Estimated by a model fitted to DFT

Formula  Theory  Remark  Work of separation [J/m²]
ZrH2 (101)/CuS (0001) interface  estimated r²SCAN+rVV10  -  1.76
NbP (001)/Ba2OTe (001) interface  estimated r²SCAN+rVV10  this method failed a lab check: work of separation  1.17
Ru2Si (001)/Sr2Sn (001) interface  estimated r²SCAN+rVV10  this method failed a lab check: work of separation  1.97
TmAu (100)/SiO2 (110) (I-42d) interface  estimated r²SCAN+rVV10  this method failed a lab check: work of separation  2.94
CaAg (001)/SrF2 (110) interface  estimated r²SCAN+rVV10  this method failed a lab check: work of separation  0.9
HfO2 (010) (Pbca)/CaMoO4 (001) interface  estimated r²SCAN+rVV10  -  1.97
NbGe2 (0001)/t-HfO2 (001) interface  estimated r²SCAN+rVV10  this method failed a lab check: work of separation  1.5
I4/mmm Pt2Si(101) on Pnma Pt3Ge2(101)  estimated r²SCAN+rVV10  -  2.28
CuGaSe2 (110)/LaCrO3 (100) interface  estimated r²SCAN+rVV10  -  1.38
I4/mmm Mn2Au(001) on Pm-3m LiTl(111)  estimated r²SCAN+rVV10  -  1.99
LiPb (01-12)/GaAs (110) interface  estimated r²SCAN+rVV10  this method failed a lab check: work of separation  0.65
TiSi (110)/ZnSnF6 (01-12) interface  estimated r²SCAN+rVV10  this method failed a lab check: work of separation  0.84